Estimated by a model fitted to DFT

## Hf₅Ge₃(101̄0) (P6₃/mcm) grown on CdP₂(100) (Pna2₁)
ML-estimated r²SCAN+rVV10 results
remark: this method failed a lab check: work of separation
work of separation: 2 J/m2

## ScRh₃(100) (Pm3̄m) grown on MnAl(001) (P4/mmm)
ML-estimated r²SCAN+rVV10 results
work of separation: 5.7 J/m2